A fitted model's guesses for materials that may not exist.

We ran ML-r²SCAN with HSE06 band edges on an antimony-on-sulfur antisite defect in SbPS4 (space group C2221) (at the allowed chemical potentials that minimize its formation energy) (remark: further charges may be stable) and found that its formation energy (charge +2, Fermi level at VBM) is -0.3 eV.
We ran ML-r²SCAN with HSE06 band edges on Mn on Ga's site in GaAlN2 (space group I-42d) (in the growth that favours it most) (remark: further charges may be stable) and found that its formation energy (charge +2, Fermi level at VBM) is -1.0 eV.
When interstitial silicon in La2Si3O9 (space group P63/m) (at the allowed chemical potentials that minimize its formation energy) is calculated with ML-r²SCAN with HSE06 band edges (remark: further charges may be stable), the formation energy (charge +2, Fermi level at VBM) is -3.1 eV.
We ran ML-r²SCAN with HSE06 band edges on a vanadium atom occupying a magnesium lattice site in Mg2PN3 (space group Cmc21) (at the allowed chemical potentials that minimize its formation energy) (remark: further charges may be stable) and found that its formation energy (charge +2, Fermi level at VBM) is -1.8 eV.
We ran ML-r²SCAN with HSE06 band edges on a missing oxygen atom in YGeO3 (space group P-31m) (at the allowed chemical potentials that minimize its formation energy) (remark: further charges may be stable) and found that its formation energy (charge +2, Fermi level at VBM) is -1.5 eV.
We ran ML-r²SCAN with HSE06 band edges on a missing tantalum atom in Ba2InTaO6 (space group Fm-3m) (at the allowed chemical potentials that minimize its formation energy) (remark: further charges may be stable) and found that its formation energy (charge +2, Fermi level at VBM) is 3.3 eV.
We ran ML-r²SCAN with HSE06 band edges on a missing niobium atom in Ba10Nb5In3Ga2O30 (space group I-4) (at the allowed chemical potentials that minimize its formation energy) (remark: further charges may be stable) and found that its formation energy (charge +2, Fermi level at VBM) is 2.6 eV.
When interstitial selenium in Be5Se4S (space group Immm) (at the allowed chemical potentials that minimize its formation energy) is calculated with ML-r²SCAN with HSE06 band edges (remark: further charges may be stable), the formation energy (charge +2, Fermi level at VBM) is 2.9 eV.
We ran ML-r²SCAN with HSE06 band edges on Mg vacancy in Sr2Mg3Pb10O25 (space group P-1) (in the growth that favours it most) (remark: further charges may be stable) and found that its formation energy (charge +2, Fermi level at VBM) is 1.4 eV.
We ran ML-r²SCAN with HSE06 band edges on a vanadium atom occupying a scandium lattice site in Sc2SeS2 (space group Immm) (at the allowed chemical potentials that minimize its formation energy) (remark: further charges may be stable) and found that its formation energy (charge +2, Fermi level at VBM) is 0.5 eV.
We ran ML-r²SCAN with HSE06 band edges on a nickel atom occupying a calcium lattice site in BaCa2Si2O7 (space group Cmcm) (at the allowed chemical potentials that minimize its formation energy) (remark: further charges may be stable) and found that its formation energy (charge +2, Fermi level at VBM) is -0.1 eV.
When a vanadium atom occupying a silver lattice site in AgInTeS (space group Cc) (at the allowed chemical potentials that minimize its formation energy) is calculated with ML-r²SCAN with HSE06 band edges (remark: further charges may be stable), the formation energy (charge +2, Fermi level at VBM) is 0.6 eV.
We ran ML-r²SCAN+rVV10 with HSE06 band edges on a missing cadmium atom in MgCdTe2 (space group Cm) (at the allowed chemical potentials that minimize its formation energy) (remark: further charges may be stable) and found that its formation energy (charge +2, Fermi level at VBM) is 1.5 eV.
We ran ML-r²SCAN with HSE06 band edges on a europium atom occupying a potassium lattice site in K2MgBr4 (space group Cmmm) (at the allowed chemical potentials that minimize its formation energy) (remark: further charges may be stable) and found that its formation energy (charge +2, Fermi level at VBM) is -3.5 eV.
When Mg vacancy in MgAl2S4 (space group Fd-3m) (in the growth that favours it most) is calculated with ML-r²SCAN with HSE06 band edges (remark: further charges may be stable), the formation energy (charge +2, Fermi level at VBM) is -0.1 eV.
We ran ML-r²SCAN with HSE06 band edges on an actinium-on-mercury antisite defect in AcHgIO6 (space group P312) (at the allowed chemical potentials that minimize its formation energy) (remark: further charges may be stable) and found that its formation energy (charge +2, Fermi level at VBM) is -1.0 eV.
We ran ML-r²SCAN with HSE06 band edges on Hg vacancy in Hg3SeS2 (space group Cc) (in the growth that favours it most) (remark: further charges may be stable) and found that its formation energy (charge +2, Fermi level at VBM) is 1.0 eV.
We ran ML-r²SCAN with HSE06 band edges on a lithium atom occupying a zinc lattice site in tetragonal Sr2ZnMoO6 (at the allowed chemical potentials that minimize its formation energy) (remark: further charges may be stable) and found that its formation energy (charge +2, Fermi level at VBM) is -1.3 eV.
When a scandium atom occupying a zirconium lattice site in ZrO2 (space group P21/c) (at the allowed chemical potentials that minimize its formation energy) is calculated with ML-r²SCAN with HSE06 band edges (remark: further charges may be stable), the formation energy (charge +2, Fermi level at VBM) is 0.4 eV.
We ran ML-r²SCAN+rVV10 with HSE06 band edges on Fe on Mg's site in Ba2MgAs2 (space group Cmc21) (in the growth that favours it most) (remark: further charges may be stable) and found that its formation energy (charge +2, Fermi level at VBM) is 0.7 eV.
When Se on S's site in Bi2SeS2 (space group R3m) (in the growth that favours it most) is calculated with ML-r²SCAN+rVV10 with HSE06 band edges (remark: further charges may be stable), the formation energy (charge +2, Fermi level at VBM) is 0.0 eV.
We ran ML-r²SCAN with HSE06 band edges on an aluminum atom occupying a sulfur lattice site in Ca3SeS2 (space group P-3m1) (at the allowed chemical potentials that minimize its formation energy) (remark: further charges may be stable) and found that its formation energy (charge +2, Fermi level at VBM) is 0.1 eV.
We ran ML-r²SCAN with HSE06 band edges on a silicon atom occupying a nitrogen lattice site in AlN (space group F-43m) (at the allowed chemical potentials that minimize its formation energy) (remark: further charges may be stable) and found that its formation energy (charge +2, Fermi level at VBM) is 2.1 eV.
We ran ML-r²SCAN with HSE06 band edges on a germanium-on-phosphorus antisite defect in Ba4GeP4 (space group P42/nmc) (at the allowed chemical potentials that minimize its formation energy) (remark: further charges may be stable) and found that its formation energy (charge +2, Fermi level at VBM) is 0.6 eV.
When interstitial O in TbGaO3 (space group Pnma) (in the growth that favours it most) is calculated with ML-r²SCAN with HSE06 band edges (remark: further charges may be stable), the formation energy (charge +2, Fermi level at VBM) is 2.0 eV.
When N on O's site in LuNbO4 (space group C2/c) (in the growth that favours it most) is calculated with ML-r²SCAN with HSE06 band edges (remark: further charges may be stable), the formation energy (charge +2, Fermi level at VBM) is -0.9 eV.
When interstitial Ba in Ba4ScIn7Se16 (space group C2/c) (in the growth that favours it most) is calculated with ML-r²SCAN with HSE06 band edges (remark: further charges may be stable), the formation energy (charge +2, Fermi level at VBM) is -0.5 eV.
When interstitial oxygen in CaGa2O4 (space group Pna21) (at the allowed chemical potentials that minimize its formation energy) is calculated with ML-r²SCAN with HSE06 band edges (remark: further charges may be stable), the formation energy (charge +2, Fermi level at VBM) is 0.6 eV.
We ran ML-r²SCAN with HSE06 band edges on a nitrogen atom occupying an oxygen lattice site in MgO (at the allowed chemical potentials that minimize its formation energy) (remark: further charges may be stable) and found that its formation energy (charge +2, Fermi level at VBM) is 0.3 eV.
When Si on Zn's site in Zn2Si2SbP3 (space group C2) (in the growth that favours it most) is calculated with ML-r²SCAN with HSE06 band edges (remark: further charges may be stable), the formation energy (charge +2, Fermi level at VBM) is -0.2 eV.
When Ga on Si's site in CaSi(BO3)2 (space group R-3) (in the growth that favours it most) is calculated with ML-r²SCAN with HSE06 band edges (remark: further charges may be stable), the formation energy (charge +2, Fermi level at VBM) is 0.9 eV.
When a missing lithium atom in LiGa2AsSe2 (space group I-4m2) (at the allowed chemical potentials that minimize its formation energy) is calculated with ML-r²SCAN with HSE06 band edges (remark: further charges may be stable), the formation energy (charge +2, Fermi level at VBM) is 1.2 eV.